ML estimates for known or invented materials

ML-HSE06+D3 predicts that MgIrO$_3$ (magnesium iridium oxide) (R$\bar{3}$) has a predicted electronic band gap of 1.1 eV.

ML-hybrid DFT (HSE06) predicts that Zr2TiPbO8 (P23) has a predicted electronic band gap of 3.6 eV.

ML-hybrid DFT (HSE06) predicts that GaAl$_6$P$_7$ (gallium aluminum phosphide) (P4$_2$/m) has a predicted electronic band gap of 2.3 eV.

ML-DD-RSH-CAM predicts that NaSCN (Pnma) has a predicted electronic band gap of 7.2 eV.

ML-hybrid DFT (HSE06) predicts that CaSb$_2$P (P4mm) has a predicted electronic band gap of 0.0 eV.

ML-DD-r2SCANH with spin-orbit coupling gives Tl$_2$MnZr$_2$S$_6$ (thallium manganese zirconium sulfide) (C2/m) a predicted electronic band gap of 1.8 eV.

ML-hybrid DFT (HSE06) gives MoGe$_3$P$_5$ (P$\bar{3}$) a predicted electronic band gap of 0.4 eV.

ML-hybrid DFT (HSE06) gives Ta$_4$SeS (P4mm) a predicted electronic band gap of 0.0 eV.

ML-hybrid DFT (HSE06) gives InTl$_8$Na$_2$Cs$_{14}$As$_7$F$_{48}$ (Fm$\bar{3}$m) a predicted electronic band gap of 3.5 eV.

ML-hybrid DFT (HSE06) gives Al$_6$In$_2$MgAs$_8$Te (Cmc2$_1$) a predicted electronic band gap of 2.1 eV.

ML-hybrid DFT (HSE06) gives CsAgTiS$_3$ (cesium silver titanium sulfide) (P$\bar{3}$1m) a predicted electronic band gap of 1.1 eV.

ML-hybrid DFT (HSE06) predicts that RhNbF$_6$ (rhodium niobium fluoride) (I4/mmm) has a predicted electronic band gap of 1.8 eV.

ML-hybrid DFT (HSE06) gives HgGa$_2$Rb$_3$Fr$_5$F$_{16}$ (P$\bar{4}$2m) a predicted electronic band gap of 5.4 eV.

ML-hybrid DFT (HSE06) gives Rb$_2$Tl$_2$H$_2$IrPd$_2$F$_{18}$ (Cc) a predicted electronic band gap of 1.9 eV.

ML-hybrid DFT (HSE06) predicts that RbInUCl$_6$ (rubidium indium uranium chloride) (P$\bar{3}$1c) has a predicted electronic band gap of 2.8 eV.

ML-hybrid DFT (HSE06) gives Se11H9F3N2O3 (Fdd2) a predicted electronic band gap of 2.8 eV.

ML-GW (G0W0 from r2SCAN) predicts that Ba5Ta4O15 (P-3m1) has a predicted electronic band gap of 5.1 eV.

ML-hybrid DFT (HSE06) gives TaRb$_3$SeO$_3$ (R3m) a predicted electronic band gap of 4.3 eV.

ML-hybrid DFT (HSE06) predicts that Ga$_2$CaGe$_2$As$_2$ (R$\bar{3}$m) has a predicted electronic band gap of 0.4 eV.

ML-DD-r2SCANH with spin-orbit coupling gives Sc$_6$MgGe$_3$Te$_9$Se$_4$ (R3m) a predicted electronic band gap of 1.0 eV.

ML-hybrid DFT (HSE06) gives CsTa3O8 (P-1) a predicted electronic band gap of 5.0 eV.

ML-HSE06+D3 predicts that GaRe7Te8Se8Cl32 (P1) has a predicted electronic band gap of 1.9 eV.

ML-hybrid DFT (HSE06) predicts that Ba$_3$RhRu$_2$O$_9$ (barium rhodium ruthenium oxide) (Immm) has a predicted electronic band gap of 0.3 eV.

ML-GW (G0W0 from r2SCAN) predicts that BaCaScSnP (Cmc21) has a predicted electronic band gap of 0.8 eV.

ML-DD-r2SCANH predicts that Ba3Al3P5 (Cm) has a predicted electronic band gap of 2.1 eV.

ML-hybrid DFT (HSE06) predicts that CsNpSe$_3$ (cesium neptunium selenide) (Pm$\bar{3}$m) has a predicted electronic band gap of 0.0 eV.

ML-hybrid DFT (HSE06) predicts that Cs$_6$Sb$_3$PBr$_{12}$Cl$_6$ (C2) has a predicted electronic band gap of 2.2 eV.

ML-hybrid DFT (HSE06) predicts that NbFeSb (niobium iron antimonide) (P$\bar{6}$2m) has a predicted electronic band gap of 0.0 eV.

ML-DD-RSH-CAM with spin-orbit coupling predicts that Li$_3$Ag$_{14}$RbBr$_{18}$ (lithium silver rubidium bromide) (P31m) has a predicted electronic band gap of 3.8 eV.

ML-hybrid DFT (HSE06) predicts that SrBi2Si2S8 (Cc) has a predicted electronic band gap of 2.9 eV.

ML-DD-RSH-CAM with spin-orbit coupling gives Ca$_2$Br$_3$ClO$_{12}$ (Pa$\bar{3}$) a predicted electronic band gap of 8.8 eV.

ML-hybrid DFT (HSE06) gives InGeSbO$_6$ (P321) a predicted electronic band gap of 3.5 eV.